To the reader: each result here is what a machine-learned model estimates the named functional would give, not a calculation or measurement. Some random noise has been added.

Our surrogate HSE06 estimate of the binding energy (positive if they attract) (between neutral defects) for As at a substitutional site paired with the vanadium interstitial in silicon is 0.54 eV.
Going by surrogate HSE06, the E<sub>bind</sub> for neutral defects (positive = bound) for Mn<sub>i</sub>–Pd<sub>i</sub> in α-stannous oxide should be 0.2 eV.
Surrogate HSE06 | a vacancy of Ti next to Te on O's site in tetragonal SrTiO3 (I4/mcm) | binding energy (positive if they attract) (between neutral defects) | about 6.6 eV
Question: For an interstitial Ru atom sitting between the Pt2Si film and the SiGe(100) surface (remark: an idealized interface), what is the solute segregation energy (energy with the dopant at its preferred interface site less that with it in the semiconductor) in surrogate r2SCAN? Answer: -0.7 eV.
For S on Si's site next to Te on Si's site in diamond cubic Si (Fd-3m), the binding energy (energy cost of separating the pair) for neutral pair from neutral constituents expected from surrogate HSE06 is 2.07 eV.
The work of separation (relaxed, with the impurity staying on whichever surface gives the lower energy) obtained with surrogate r2SCAN for the interface between Pt3Sn(111) and TiC(001) containing S at an areal density of 2.1 nm^-2 (remark: not checked against measurements) is about 1.3 J m-2.
Question: For Cu(111) on B-terminated ReB2(0001) with an amount of S equivalent to 3/4 ML where the two meet (remark: this method has passed no lab check, and failed one on pairs that react), what is the film-substrate work of separation (including relaxation, with the impurity remaining on the surface where it is more stable) in surrogate r2SCAN+rVV10? Answer: 1.0 J m-2.
The short answer is that the surrogate r2SCAN segregation energy (minimum dopant energy over interface sites minus its energy within the semiconductor) for Sb substituting for Ge located at the Ge(100)/a-La0.6Al0.4O1.5 boundary (remark: an idealized interface; a learned potential made the glass) is -0.25 eV.
Question: For the Bi_As–Al_B complex in zinc blende BAs, what is the pair binding energy (positive if bound) for neutral defects in surrogate HSE06? Answer: -0.2 eV.
For the Ni(111)/β-silicon nitride-structured Si3N4(0001) boundary decorated with N at 10.0 atoms per nm² (remark: this method failed its lab check), the relaxed adhesion energy (work per area to split the interface, minimized over which surface keeps the impurity) expected from surrogate r2SCAN+rVV10 is about 1.72 J m-2.
